Calculated results with some random noise added

Task: estimate the approximate DFT-HSE06 result for the complex formed by an interstitial Li atom and substitutional Al on the Hf site in m-HfO₂.
Answer: binding energy (positive if they attract) (Al_Hf(0) + Li_i(+1) → Al_Hf–Li_i(+1)) 0.77 eV

Task: estimate the approximate DFT-HSE06 result for Si on Zr's site next to Ti on Zr's site in monoclinic ZrO2 [P21/c] (remark: the host may rearrange around Si_Zr–Ti_Zr(+3); the host may rearrange around Ti_Zr(+2)).
Answer: binding energy (positive if they attract) (Si_Zr(+1) + Ti_Zr(+2) → Si_Zr–Ti_Zr(+3)) 0.41 eV